interface of SrSn0.25Zr0.75O3 with BaTi0.75Zr0.25O3, strained to Sr0.5Pb0.5Zr0.75Sn0.25O3 (001) by an ML model of a dielectric-dependent hybrid + SOC (remark: this method failed a lab check) → conduction band step from SrZr0.75Sn0.25O3 to BaZr0.25Ti0.75O3 -2.3 eV